Predictions of a model fitted to DFT for possibly hypothetical materials.

compound & method & remark & electron barrier [eV] \\
\hline
monolayer PtS2 on Ru(10-10) & ML-r2SCAN+rVV10 with HSE06 band edges & this method failed a lab check & 1.60 \\
HfSe$_{2}$ monolayer/Zn(10$\bar{1}$0) interface & ML-r2SCAN+rVV10 with HSE06 band edges & this method failed a lab check & 0.24 \\
BiOCl monolayer/CuZn(110) interface & ML-r2SCAN+rVV10 with HSE06 band edges & this method failed a lab check & -0.12 \\
GaS monolayer/Pt$_{3}$Sn(111) interface & ML-r2SCAN+rVV10 with HSE06 band edges & this method failed a lab check & 1.18 \\